Machine-learning estimates, not calculations

Compound, Space group, Case, Functional, Result
α-quartz SiO2, P3221, (V_{Si} + N_{O}) complex, ML-estimated DFT-HSE06, complex binding energy (> 0 is attractive) for neutral defects 3.3 eV
c-In2O3, -, (Cr_{i} + Ba_{In}) complex, surrogate DFT-HSE06, complex binding energy (> 0 is attractive) for Ba_{In}¹⁻ + Cr_{i}³⁺ ⇌ (Ba_{In}–Cr_{i})²⁺ 1.47 eV
β-Si3N4, -, (Si_{i} + Ge_{Si}) complex, ML-DFT-HSE06, complex binding energy (> 0 is attractive) for Ge_{Si}²⁻ + Si_{i}²⁻ ⇌ (Ge_{Si}–Si_{i})⁴⁻ -0.57 eV
m-ZrO2, -, (O_{i} + Sc_{Zr}) complex, ML-estimated DFT-HSE06, complex binding energy (> 0 is attractive) for Sc_{Zr}¹⁻ + O_{i}⁰ ⇌ (Sc_{Zr}–O_{i})¹⁻ 0.18 eV
4H-SiC, -, (Li_{C} + B_{Si}) complex, ML-DFT-HSE06, complex binding energy (> 0 is attractive) for B_{Si}¹⁻ + Li_{C}¹⁻ ⇌ (B_{Si}–Li_{C})²⁻ 0.83 eV
tetragonal SrTiO3, I4/mcm, Y on Sr's site next to Zr on Ti's site, ML-predicted DFT-HSE06, complex binding energy (> 0 is attractive) for EF at midgap -0.16 eV
α-SnO, -, (Nb_{Sn} + Nb_{Sn}) complex, surrogate DFT-HSE06, complex binding energy (> 0 is attractive) for EF at the CBM -0.15 eV
β-Ga2O3, C2/m, (Ca_{Ga} + Br_{O}) complex, ML-estimated DFT-HSE06, complex binding energy (> 0 is attractive) for neutral defects 3.87 eV
monoclinic HfO2, P21/c, Li on Hf's site next to Ta on Hf's site, surrogate DFT-HSE06, complex binding energy (> 0 is attractive) for neutral defects 3.85 eV
AlN, -, (Cl_{i} + Cl_{N}) complex, ML-DFT-HSE06, complex binding energy (> 0 is attractive) for Cl_{N}⁰ + Cl_{i}¹⁻ ⇌ (Cl_{N}–Cl_{i})¹⁻ 0.84 eV
α-Al2O3, R-3c, B on Al's site next to interstitial O, ML-estimated DFT-HSE06, complex binding energy (> 0 is attractive) for B_{Al}⁰ + O_{i}²⁻ ⇌ (B_{Al}–O_{i})²⁻ 1.02 eV
2H-WSe2, P63/mmc, Si on W's site next to Ti on W's site, ML-estimated DFT-HSE06, complex binding energy (> 0 is attractive) for Si_{W}⁰ + Ti_{W}¹⁻ ⇌ (Si_{W}–Ti_{W})¹⁻ 0.19 eV
GaP, -, (O_{i} + Ta_{Ga}) complex, ML-DFT-HSE06, complex binding energy (> 0 is attractive) for Ta_{Ga}¹⁺ + O_{i}⁰ ⇌ (Ta_{Ga}–O_{i})¹⁺ 0.36 eV
bixbyite Sc2O3, -, (Re_{Sc} + Ag_{Sc}) complex, ML-predicted DFT-HSE06, complex binding energy (> 0 is attractive) for Ag_{Sc}²⁻ + Re_{Sc}¹⁻ ⇌ (Ag_{Sc}–Re_{Sc})³⁻ -0.13 eV
GaAs, -, (Ga_{As} + C_{As}) complex, surrogate DFT-HSE06, complex binding energy (> 0 is attractive) for C_{As}¹⁻ + Ga_{As}¹⁺ ⇌ (C_{As}–Ga_{As})⁰ 0.48 eV
InGaZnO4, P2/m, "Li on Ga's site next to Re on Zn's site, an ordered alloy", surrogate DFT-HSE06, complex binding energy (> 0 is attractive) for Li_{Ga}²⁻ + Re_{Zn}³⁺ ⇌ (Li_{Ga}–Re_{Zn})¹⁺ 2.24 eV
GaN, -, (P_{N} + Ni_{Ga}) complex, estimated DFT-HSE06, complex binding energy (> 0 is attractive) for Ni_{Ga}¹⁺ + P_{N}⁰ ⇌ (Ni_{Ga}–P_{N})¹⁺ 1.27 eV
MgO, -, (F_{i} + V_{Mg}) complex, ML-estimated DFT-HSE06, complex binding energy (> 0 is attractive) for EF at the CBM -0.46 eV
rutile TiO2, -, (Ta_{Ti} + La_{Ti}) complex, ML-estimated DFT-HSE06, complex binding energy (> 0 is attractive) for La_{Ti}¹⁻ + Ta_{Ti}⁰ ⇌ (La_{Ti}–Ta_{Ti})¹⁻ 0.01 eV
tetragonal GeO2, -, (Ni_{i} + Sn_{Ge}) complex, ML-predicted DFT-HSE06, complex binding energy (> 0 is attractive) for EF at the VBM -0.03 eV
cubic Y2O3, Ia-3, (Sc_{Y} + Mg_{Y}) complex, ML-estimated DFT-HSE06, complex binding energy (> 0 is attractive) for EF at midgap 0.08 eV
InP, -, (Fe_{i} + P_{In}) complex, surrogate DFT-HSE06, complex binding energy (> 0 is attractive) for neutral defects 0.88 eV
HfZrO4, Pc, "(Ta_{Hf} + Hf_{Zr}) complex, ordered alloy", ML-DFT-HSE06, complex binding energy (> 0 is attractive) for Hf_{Zr}⁰ + Ta_{Hf}³⁻ ⇌ (Hf_{Zr}–Ta_{Hf})³⁻ 0.27 eV
Si, -, (H_{i} + Mo_{Si}) complex, ML-DFT-HSE06, complex binding energy (> 0 is attractive) for neutral defects 1.72 eV
diamond (C), -, (K_{i} + Ge_{C}) complex, estimated DFT-HSE06, complex binding energy (> 0 is attractive) for Ge_{C}⁰ + K_{i}¹⁺ + 2 e⁻ ⇌ (Ge_{C}–K_{i})¹⁻ -0.1 eV
molybdenite (MoS2), P63/mmc, (O_{S} + B_{Mo}) complex, estimated DFT-HSE06, complex binding energy (> 0 is attractive) for B_{Mo}³⁻ + O_{S}⁰ ⇌ (B_{Mo}–O_{S})³⁻ 0.11 eV
rhombohedral LaAlO3, R-3c, Cd on Al's site next to W on La's site, estimated DFT-HSE06, complex binding energy (> 0 is attractive) for EF at the VBM 0 eV
hexagonal La2O3, P-3m1, Ga on La's site next to Sb on La's site, ML-predicted DFT-HSE06, complex binding energy (> 0 is attractive) for Ga_{La}⁰ + Sb_{La}²⁻ ⇌ (Ga_{La}–Sb_{La})²⁻ 0.38 eV
ZnTe, -, (C_{Zn} + Be_{Zn}) complex, ML-DFT-HSE06, complex binding energy (> 0 is attractive) for EF at midgap 0.19 eV
sinoite (Si2N2O), -, (Te_{N} + La_{Si}) complex, surrogate DFT-HSE06, complex binding energy (> 0 is attractive) for La_{Si}⁰ + Te_{N}¹⁺ ⇌ (La_{Si}–Te_{N})¹⁺ 1.76 eV
rutile SnO2, P42/mnm, Mg on Sn's site next to interstitial F, ML-DFT-HSE06, complex binding energy (> 0 is attractive) for Mg_{Sn}²⁻ + F_{i}¹⁻ ⇌ (Mg_{Sn}–F_{i})³⁻ -0.53 eV
2H-WS2, P63/mmc, (Se_{S} + Al_{W}) complex, ML-DFT-HSE06, complex binding energy (> 0 is attractive) for Al_{W}¹⁻ + Se_{S}⁰ ⇌ (Al_{W}–Se_{S})¹⁻ 0.02 eV